Neural-network predictions for possibly hypothetical materials (not calculations).

tetragonal YCo2PdC in P4/mmm | ML-r²SCAN | universal anisotropy index 0.71